Please note that all values here are machine-learned estimates of the indicated method's results, not actual calculations or measurements. Some random noise has been added.

What does ML-DFT-r2SCAN give for the segregation energy (minimum dopant energy over interface sites minus its energy within the semiconductor) of a single Zn atom replacing Si at the buried interface of NiGa-covered Si (100) (remark: an idealized interface)? -1.9 eV.
Checked the ML-DFT-HSE06 binding energy Eb (energy cost of separating the pair) for neutral pair from neutral constituents for the hafnium-bismuth pair (Hf_Si–Bi_Ge) in zincblende Si0.5Ge0.5 (ordered mixed crystal) and got 1.1 eV.
Entry for a nearest-neighbor Nbᵢ–Na_Si pair in diamond cubic elemental silicon: ML-DFT-HSE06 binding energy of the complex (neutral pair from neutral constituents, positive = bound) = 2.5 eV.
Here the association energy (neutral pair from neutral constituents, energy released on pairing) for interstitial N next to interstitial Sc in HfO2 (Pca21) is given by ML-DFT-HSE06 as 4.7 eV.
System: YRh2 (relaxed from COD 1537870) on SiGe (100) with an interstitial Cl atom at the interface (remark: an idealized interface); functional: ML-DFT-r2SCAN; best-site segregation energy: -2.9 eV.
In ML-DFT-HSE06, the binding energy (positive if they attract) (between neutral defects) associated with the (Cu_Si + W_i) complex in zinc blende Si0.5Ge0.5 (ordered mixed crystal) is 1.78 eV.
Within ML-DFT-HSE06, the E_bind for neutral defects (> 0 is attractive) for the Br_Ge–Cd_Ge complex in zinc-blende SiGe (F-43m, #216, chemically ordered alloy) comes to 1.6 eV.
In this work, the interfacial segregation energy (energy at the preferred interface site, taking the semiconductor interior as zero) for Pd at an interstitial site at the a-Sn0.6Zn0.4O1.6/Si (100) interface (remark: an idealized interface; a learned potential made the glass) at the ML-DFT-r2SCAN level is -0.28 eV.
The table lists the ML-DFT-HSE06 binding energy for neutral defects (positive if bound) for the Cr(Ge)–Fe(i) complex in zinc-blende SiGe (compositionally ordered alloy) as 2.4 eV.
In ML-DFT-HSE06, the sequential binding energy (energy with which the preformed neutral cluster holds one further neutral interstitial) associated with the defect in diamond cubic Si (Fd-3m) made by adding interstitial H to a dopant-vacancy complex of composition AlV is 2.5 eV.
The ML-r²SCAN+rVV10 result for the relaxed adhesion energy (work per area to split the interface, minimized over which surface keeps the impurity) of the Ni (111)-on-PtCoO2 (01-12) (delafossite structure) interface carrying C at an areal density of 10.1 nm^-2 (remark: this method has passed no lab check, and failed one on pairs that react) is about 1.24 J/m^2.
What does ML-DFT-r2SCAN give for the dopant segregation energy (best interface site relative to the semiconductor interior, negative if the interface is preferred) of an interface between Li (bcc) and Ge (100) containing Sb on a host lattice site (remark: an idealized interface)? -1.5 eV.
The ML-DFT-HSE06 number for the binding energy (positive if they attract) (between neutral defects) of Al on Ge's site next to B on Si's site in zinc-blende SiGe (F-43m, an ordered alloy) is 0.4 eV.
For an interstitial Cu atom at the Ca/Si (100) interface (remark: an idealized interface), we find the ML-DFT-r2SCAN interfacial dopant segregation energy to be -2.01 eV.
Entry for the TiN (001)-on-Mo2C (111) (ζ-Fe2N structure) interface carrying F at 0.44 monolayer coverage (remark: not checked against measurements): ML-DFT-r2SCAN work of separation (relaxed, with the impurity staying on whichever surface gives the lower energy) = 1.0 J/m^2.
The binding energy of the complex (neutral defects, positive if bound) obtained with ML-DFT-HSE06 for the complex formed by a gallium monovacancy and zinc substituting for gallium in CuAu-I ordered InGaAs₂ (P4̄m2, chemically ordered alloy) is 0.34 eV.
